crystal, space group, system, functional, remark, result
amorphous C37Zr46Ba17 at 1.547 g/cm³, -, -, ML-r2SCAN+rVV10, a learned potential made the glass, formation energy E_f -0.22 eV per atom
TaMg4N4, P2_1/c, -, ML-r²SCAN, -, formation energy from the elements -1.03 eV per atom
Cu4Na3Rb2O9, I-4, -, ML-GGA-PBEsol, -, compression modulus 36.4 GPa
Ca3GeO, Pm-3m, "chlorine atom occupying an oxygen lattice site, at the allowed chemical potentials that minimize its formation energy", ML-r2SCAN with HSE06 band edges, further charges may be stable, formation energy with the Fermi level at midgap 1.81 eV
Co2SmGe2, I4/mmm, -, ML-r²SCAN, -, room-temperature resistivity 19.1 micro-ohm cm
Sb dissolved in Mo at 550 K, -, -, ML-r²SCAN, -, grain boundary segregation free energy -1.15 eV
ZrRhMnO5(0001), R3m, -, an ML model of the study of adsorption in HSE06 (starting from r2SCAN+rVV10's structures), -, HSE06 ΔE_ads(H) -1.17 eV
Ti6Y2O15, P-1, -, ML-HSE, -, predicted bandgap 4.28 eV